Machine-learning estimates for real and hypothetical materials (not simulated directly):

Compound & Symmetry & Functional & Remark & Result \\
\hline
CsGa$_{3}$Te$_{4}$ & No. 65 & ML-HSE06 & - & predicted band gap 1.36 eV \\
ZrGa on In2AsP(110) & - & ML-r2SCAN & - & interfacial energy -0.17 J m⁻² \\
a-Si-La-O (cation ratio Si:La = 51:49) & - & ML-r2SCAN & a learned potential made the glass & low-frequency dielectric constant 13.8 \\
Nd$_{2}$CrO$_{6}$ & No. 8 & ML-r2SCAN & - & bulk modulus 100 GPa \\
KGaGeO4 & P31c & ML-r2SCAN & - & hole effective mass m$_{h}$* 4.6 m_0 \\
aluminum(001) on a Ti-ended titanium silicon carbide (0001) substrate & - & ML-r2SCAN+rVV10 & this method failed a lab check & work of separation 3.94 J m⁻² \\
mercury telluride/Hg$_{0.375}$Cd$_{0.625}$Se$_{0.5625}$Te$_{0.4375}$ heterojunction grown on CdTe(001) & - & ML-HSE06 + SOC & this method failed a lab check & valence-band edge of HgTe above that of Hg$_{0.375}$Cd$_{0.625}$Se$_{0.5625}$Te$_{0.4375}$ 0.37 eV \\
In$_{0.6875}$Al$_{0.1875}$Ga$_{0.125}$P/Al$_{0.6875}$Ga$_{0.3125}$As$_{0.125}$P$_{0.875}$ heterojunction grown on GaAs(001) & - & ML-HSE06 + SOC & this method failed a lab check & conduction-band edge of Al$_{0.6875}$Ga$_{0.3125}$As$_{0.125}$P$_{0.875}$ above that of In$_{0.6875}$Al$_{0.1875}$Ga$_{0.125}$P -0.25 eV \\
Ga$_{0.125}$Al$_{0.875}$As/In$_{0.25}$Al$_{0.125}$Ga$_{0.625}$As$_{0.5}$P$_{0.5}$ heterojunction grown on GaAs(001) & - & ML-HSE06 + SOC & this method failed a lab check & conduction-band edge of In$_{0.25}$Al$_{0.125}$Ga$_{0.625}$As$_{0.5}$P$_{0.5}$ above that of Al$_{0.875}$Ga$_{0.125}$As 0.00 eV \\
monolayer ZrS2 on Ag(110) & - & ML-r2SCAN+rVV10 with HSE06 band edges & this method failed a lab check & φ$_{Bn}$ 0.29 eV \\
amorphous Ge52Zr27Hf21 oxide & - & ML-r2SCAN with HSE06's shift & a learned potential made the glass; this method failed a lab check & predicted band gap energy by the Tauc method 5.12 eV \\
Pd3ZnIn4 & I-43m & ML-r2SCAN+rVV10 & - & predicted band gap 0.00 eV \\